Estimates for ideal, clean interfaces

We ran ML-estimated r²SCAN+rVV10 on the TaTe4(100)/NiO(100) interface (remark: this method failed a lab check: work of separation) and found that its ideal work of separation (W_sep) is 0.72 J m⁻².
We ran ML-estimated r²SCAN+rVV10 on AgMg(110) in contact with Ca-terminated CaTiO3(010) (remark: this method failed a lab check: a work of adhesion's change between two substrates) and found that its separation work is 0.95 J m⁻².
When Ce(111) in contact with Mo5Si3(101) is calculated with ML-estimated r²SCAN+rVV10 (remark: this method has passed no lab check, and failed one on pairs that react), the separation work is 3.41 J m⁻².
When Cr(110) on BeO(11−20) (wurtzite structure) is calculated with ML-estimated r²SCAN+rVV10 (remark: this method failed a lab check: a work of adhesion's change between two substrates), the separation work is 1.2 J m⁻².